Properties predicted by machine learning for materials that may not exist (not first-principles results):

According to ML-r2SCAN+U, Y₇HfW₇SiO₃₂ [P1] has a hole mass of 11.9 m₀.
At the ML-r2SCAN level, Li2B3O4N [I-4m2] shows a hole mass of 1.70 m₀.
According to ML-r2SCAN, CdZnGe₂P₄ [I4̄] has a hole mass of 0.41 m₀.
At the ML-r2SCAN+U level, Ba₃Sn₂VO₉ [C2/m] shows a hole mass of 8.1 m₀.